Surrogate-model predictions

compound & space group & case & theory & remark & (3+/2+) charge transition level above the VBM [eV] \\
\hline
wurtzite GaN & P6$_3$mc, no. 186 & Ga interstitial adjacent to a Re dopant on a Ga site & ML-estimated HSE & shallow levels aren't counted & 1.07 \\